Properties predicted by machine learning for possibly hypothetical materials:

At the ML-r2SCAN meta-GGA level, CaGa on amorphous ZrO2 (remark: a learned potential made the glass; this method failed a lab check) shows a Φ_m,eff of 3.54 eV. At the ML-r²SCAN with hybrid band edges level, amorphous Ta0.5Tb0.5S1.71N0.19 in contact with GaN (remark: a learned potential made the glass; this method failed a lab check; 4f levels left out) shows a conduction-band edge of Ta0.5Tb0.5S1.71N0.19 above that of GaN of 0.86 eV. According to ML-r²SCAN+rVV10, amorphous Y38N22H24P16 at 2.303 g/cm³ (remark: a learned potential made the glass) has an energy of formation from the elements of -1.39 eV/atom. According to ML-r²SCAN+rVV10 with HSE06 band edges, Pnma Li3PO4(100) on F-43m CdTe(111)A, fit 3 has a valence-band edge of Li3PO4 above that of CdTe of -3.11 eV. According to an ML model of the study of adsorption in HSE06+D4 (starting from r²SCAN's structures), the Ti3Se4(10-10) surface (space group #176) has an energy of adsorption of CO from the D4-corrected HSE06 hybrid functional of -2.46 eV. At the ML-r²SCAN+rVV10 with HSE06 band edges level, Se vacancy in RbGaSe3 (space group R-3) (remark: further charges may be stable) shows a (+1/0) level relative to the valence band maximum of 0.38 eV. At the ML-r²SCAN+rVV10 level, amorphous Si0.84Sr0.16OxNy (N/(N+O) = 0.65) (remark: a learned potential made the glass) shows an energy of formation from the elements of -1.76 eV/atom. At the ML-r²SCAN+rVV10 level, amorphous Sn52In27Hf21 oxide (remark: a learned potential made the glass) shows a volumetric mass density of 7.27 g/cm3. At the ML-HSE06 + spin-orbit coupling level, the In0.375Al0.625As0.375Sb0.625/Hg0.4375Zn0.5625S0.125Te0.875 heterojunction on AlSb(001) (remark: this method failed a lab check) shows a valence-band edge of In0.375Al0.625As0.375Sb0.625 above that of Hg0.4375Zn0.5625S0.125Te0.875 of 0.09 eV. At the ML-r²SCAN+rVV10 level, Ga(010) on MoO3(100) (molybdite structure) (remark: this method failed a lab check) shows a reversible work per unit area to separate the interface into two free surfaces of 0.95 J/m^2. At the ML-r²SCAN+rVV10 level, a dilute In solute in Sb (space group R-3m) shows an enthalpy of solution from the pure element of 0.12 eV. At the ML-r²SCAN+U+rVV10 and HSE06 level, Pd2NiF12 (space group #2) shows a clamped-ion dielectric permittivity ε(∞) of 3.74. According to ML-r2SCAN meta-GGA, AlZnAg4 (space group #97) has an E_form of -0.03 eV/atom. At the ML-r2SCAN meta-GGA level, the (100) surface of TaGeSb (space group P4/nmm) shows a surface energy σ of 1.49 J/m^2. According to ML-r²SCAN on a learned potential's paths, F interstitial migration in sodium lutetium fluoride (NaLuF4) (space group #143) (ion charge: -1, path: the easiest) has an activation barrier for hopping of 0.21 eV. According to ML-HSE06 + spin-orbit coupling, the ZnxCd1−xSe (x = 0.1875)/InxAl1−xAs (x = 0.8125) heterojunction on GaAs0.25Sb0.75(001) (remark: this method failed a lab check) has a conduction-band edge of In0.8125Al0.1875As above that of Zn0.1875Cd0.8125Se of -0.02 eV. At the ML-r²SCAN+U and HSE06 level, TcCoO4Br (space group #2) shows a low-frequency dielectric constant of 7.1. According to ML-HSE06 + spin-orbit coupling, the InAs/InxGa1−xAs (x = 0.5) heterojunction on GaSb(001) (remark: this method failed a lab check) has a conduction-band edge of In0.5Ga0.5As above that of InAs of 0.09 eV. At the ML-r²SCAN+rVV10 level, a cubic PbF2 (111)/rhombohedral Sb2TeSe2 (0001) stack (remark: this method failed a lab check) shows a work per unit area to separate the interface into two free surfaces of 0.31 J/m^2. At the ML-r²SCAN+rVV10 level, the interface between Ta (110) and HfC (001) (rock salt type) (remark: this method failed a lab check) shows a reversible work per unit area to separate the interface into two free surfaces of 3.47 J/m^2. According to ML-r²SCAN+rVV10 with HSE06 band edges, the tetragonal VNi3 (112)/trigonal La2O3 (01-11) interface (remark: this method failed a lab check) has an n-type SBH of 1.75 eV. According to ML-r2SCAN meta-GGA, CaCuIrSi2 (space group I-4m2) has a bulk modulus B of 124 GPa. At the ML-r2SCAN meta-GGA level, tantalum containing dissolved zirconium at 500 kelvin shows a free energy of grain boundary segregation of -0.54 eV. According to ML-r²SCAN+U, RuCoLaCaO6 (space group #4) has a shear elastic modulus of 67 GPa.